Formula, Space group, Case, Theory, Remark, Result
monolayer WSSe (Se side down) on Rh(110), -, -, ML-r2SCAN+rVV10 with HSE06 band edges, this method failed a lab check, electron barrier 1.08 eV
Ce(001) on Ni2Si(100) (Co2Si structure), -, -, ML-r2SCAN+rVV10, this method failed a lab check, work of separation 3.49 J/m²
Si2La2O7, C2, -, ML-r2SCAN meta-GGA, -, electronic permittivity by r2SCAN 3.37
KNaTe, No. 62, Ba(K) center, ML-HSE06 hybrid DFT, further charges may be stable, transition level above valence band (+1/0) 2.88 eV
"tetragonal LaCuOS (102) covered by tetragonal CuAlSe2 (110), lattice match 2", -, -, ML-r2SCAN+rVV10, this method failed a lab check, work of separation 0.85 J/m²
a-InSnGe (atomic ratio In:Sn:Ge = 51:16:33), -, -, ML-r2SCAN+rVV10, a learned potential made the glass, Young's modulus 47.7 GPa
SnZn6Cd11Se6S12, No. 1, -, ML-r2SCAN+rVV10, -, estimated band gap 0.94 eV
monolayer GeSe on Pt(110), -, -, ML-r2SCAN+rVV10, -, unrelaxed work of separation 3.64 J/m²
Mg4Co2Pd5Bi4(110) slab, No. 111, -, ML-r2SCAN meta-GGA, -, surface energy 0.84 J/m²
PbHfO3/KNbO3 on PbSnO3(001), -, -, an ML model of a dielectric-dependent hybrid with spin–orbit coupling, this method failed a lab check, electron barrier from the first layer into the second -1.23 eV
Y6Sc6Mn15Si14Ni15, No. 99, -, ML-r2SCAN meta-GGA, -, estimated band gap 0.00 eV
"non-crystalline Al–Si–Sc–O (17.4 at.% Al, 10.6 at.% Si, 9.8 at.% Sc and 62.1 at.% O)", -, -, ML-r2SCAN meta-GGA, a learned potential made the glass, estimated gap with tail states 4.27 eV